Estimates, from a fitted model

Columns: ML-estimated volume per atom [Å³/atom]; ML-estimated melting point [kelvin]; ML-estimated formation enthalpy [eV per atom]
Na3Bi2P3O12 13.1 1200 -2.21
As₀.₁P₀.₉ 19.9 860 -0.04
Bi1 Pr1 Se1 28 1600 -1.48
B4 Bi3 Eu1 O12 (space group C2/c, no. 15) 12.6 1300 -2.34
H12In2C6S3Cl6 15.7 400 -0.32
Rb2LiSmB2O6 14.2 1400 -2.79
NaFeH₂C₃O₇ 11.7 740 -1.38
Fe1 O6 Ta1 Zn2 10.8 1700 -2.23
Br4 Mn1 O12 Tm4 Zn6 16.0 1600 -2.52
Cd₃Ti₂P₂H₄CO₁₄ 11.3 1000 -2.01
Co1 O6 Pb1 Sr3 14.2 1700 -2.28
Ca1 H1 Li1 O5 S1 10.9 1000 -2.25
C3 Cl7 23 250 -0.14
Gd₀.₉₆P₀.₁V₀.₉O₃ 11.6 2300 -3.24
Al10 Ru3 Yb2 (space group P4/mbm, no. 127) 16.2 1600 -0.59
Pr₃Sn₀.₅Cs₀.₅N₀.₉O₀.₀₅ 28 1500 -0.88